compound, space group, functional, remark, result
"a-W-Mo-H (21 at.% Mo and 17 at.% H, balance W, 2.378 g/cm3)", -, ML-r2SCAN+rVV10, a learned potential made the glass, ΔEf 0.48 eV per atom
tetragonal Sr₂Ni₄ZnIn₃, "P-4m2, no. 115", ML-r2SCAN meta-GGA, -, ωp 4.33 eV
"Al-Sr-Fe-Ni metallic glass (11 at.% Sr, 10 at.% Fe and 1 at.% Ni, balance Al)", -, ML-r2SCAN meta-GGA, a learned potential made the glass, ΔEf -0.02 eV per atom
monoclinic CoPd₄Pt, "P2/m, no. 10", ML-r2SCAN meta-GGA, -, estimated band gap 0.00 eV